Machine-learning estimates, not calculations

Q: What does ML-estimated r2SCAN+rVV10 give for Im-3m K(100) on I41/amd In2S3(001) (remark: this method failed a lab check: work of separation)?
A: The ideal work of separation (W_sep) is 1.1 J/m2.

Q: What does ML-estimated r2SCAN+rVV10 give for CoPt(100) [P4/mmm] deposited on IrO2(110) [P42/mnm]?
A: The ideal work of separation (W_sep) is 2.7 J/m2.

Task: estimate the ML-estimated r2SCAN+rVV10 result for P4/nmm Ta2Se(001) on Pnnm FeP2(101) (remark: this method failed a lab check: work of separation).
Answer: ideal work of separation (W_sep) 0.6 J/m2

Q: What does ML-estimated r2SCAN+rVV10 give for NiAl(110) [Pm-3m] deposited on SrTl(110) [Pm-3m]?
A: The ideal work of separation (W_sep) is 1.9 J/m2.

Task: estimate the ML-estimated r2SCAN+rVV10 result for Ba2ZnO3(010) [C2/c] deposited on InN(11-20) [P63mc].
Answer: ideal work of separation (W_sep) 1.3 J/m2

Task: estimate the ML-estimated r2SCAN+rVV10 result for Ta2C(01-11) [P-3m1] deposited on Ni(111) [Fm-3m].
Answer: ideal work of separation (W_sep) 4.3 J/m2

Task: estimate the ML-estimated r2SCAN+rVV10 result for ScAlN2(010) [Pmc21] [wurtzite (10-10)] deposited on BeSe(100) [F-43m].
Answer: ideal work of separation (W_sep) 2.4 J/m2

Task: estimate the ML-estimated r2SCAN+rVV10 result for NiTe2(0001) [P-3m1] deposited on InVO4(010) [Cmcm] (remark: this method failed a lab check: work of separation).
Answer: ideal work of separation (W_sep) 0.4 J/m2

Q: What does ML-estimated r2SCAN+rVV10 give for R-3c Ti2O3(11-20) on Pnma Sr2Ge(001) (remark: this method failed a lab check: work of separation)?
A: The ideal work of separation (W_sep) is 1 J/m2.

Task: estimate the ML-estimated r2SCAN+rVV10 result for NbB2(0001) [P6/mmm] deposited on MoB(001) [I41/amd].
Answer: ideal work of separation (W_sep) 5.7 J/m2

Q: What does ML-estimated r2SCAN+rVV10 give for CoSi(100) [P213] deposited on Pt(100) [Fm-3m]?
A: The ideal work of separation (W_sep) is 4.3 J/m2.

Q: What does ML-estimated r2SCAN+rVV10 give for Rh(110) [Fm-3m] deposited on NaYS2(0001) [R-3m] (remark: this method failed a lab check: work of separation)?
A: The ideal work of separation (W_sep) is 1 J/m2.